Machine-learning estimates for possibly hypothetical materials

When SiCl$_2$ in C2/c is calculated with ML-r²SCAN+rVV10, the formation energy is -1.1 eV per atom.
We ran ML-DFT (r2SCAN) on LiMoRuGa in F-43m and found that its estimated band gap is 0.0 eV.